| crystal | space group | method | Tr(κ_L)/3 of the isotopically pure material at 300 K (BTE, r2SCAN functional) [W/m-K] |
|---|---|---|---|
| Zn2SnS4 | Pnma | ML-DFT (r2SCAN) | 6 |